Formula; Space group; Theory; Distance to the next valence band [eV]
TlTaCsFrO4; P-1; ML-r2SCAN+rVV10; 0.202
HgSeF6; P21/c; ML-r²SCAN; 0.330
WTiBaO6; P-31c; ML-r²SCAN; 0.109
La4Si2PO8Cl; P21/m; ML-r2SCAN+rVV10; 0.038
YLa2Cs3Te6; C2/m; ML-r2SCAN+rVV10; 0.001
KRb2SbCl6; R3; ML-r2SCAN+rVV10; 1.202
TlPaF6; C2/c; ML-r2SCAN+rVV10; 0.412
C14H15Bi3; Cc; ML-r2SCAN+rVV10; 0.007
CoYTe; F-43m; ML-r²SCAN; 0.000
Mo3Fe2Ti2Rb4O14; C2/m; ML-r2SCAN+U; 0.070
ScTb3P4S16; I41/acd; ML-r²SCAN; 0.001
C10H10N4O6Zn; P21/c; ML-r2SCAN+rVV10; 0.002
SnZr2Rb2Se6; C2/m; ML-r2SCAN+rVV10; 0.657
C6H20F2S2O2; P-1; ML-r2SCAN+rVV10; 0.123
K2C4O2S2·2H2O; P21/c; ML-r2SCAN+rVV10; 0.002
K5OBr2Cl; Immm; ML-r2SCAN+rVV10; 0.193